Task: estimate the ML-r2SCAN+U result for Ba2VSbS6 (I4/mmm, no. 139).
Answer: saturation magnetisation μ_0M_s 0.002 T

Q: What does ML-r2SCAN+rVV10 give for NiSn2Sb (R3m, no. 160)?
A: The bare intraband plasma frequency ħω_p is 5.73 eV.

Q: What does ML-r²SCAN give for FeRhCo2 (P4mm)?
A: The cohesive energy Ec including the spin-orbit interaction is 4.86 eV/atom.

Task: estimate the ML-r²SCAN result for BaZn(CN2)2 (Pbca, no. 61).
Answer: density 3.81 g/cm^3